Estimates, from a fitted model

# ML-estimated effective mass of electrons [m0]; ML-estimated band gap [electron-volts]; ML-estimated thermal conductivity κ [W/(m K)]; ML-estimated T_m [K]
HgOsS3 = 0.78, 0.79, 2.35, 1177
Mg3In2As4 = 0.12, 1.2, 2.46, 1243
Sr6Se5O = 0.41, 3.6, 3.22, 2035
La3ZnB15O28 = 32, 6.8, 4.60, 1349
NaAuO2 = 0.9, 1.7, 5.1, 1079
BiGaZn3O6 = 0.51, 2.7, 2.88, 1473
Li2HOF (Pnma, #62) = 0.74, 8.0, 4.38, 822
FSe = 1.1, 3.2, 1.65, 324
Sr2ZnP2 = 0.41, 1.7, 2.09, 1559
Al0.5B0.5N = 0.66, 6.1, 46.7, 1915
Al2Zn4Se7 = 0.18, 3.0, 3.20, 1495
Pb0.96Eu0.04Te = 0.062, 0.38, 1.74, 1213
ZnSe0.7S0.3 = 0.16, 2.8, 7.0, 1743
SrYb3RuCl3O6 = 14, 2.2, 2.53, 1556
CuI14 = 1.0, 1.2, 0.78, 373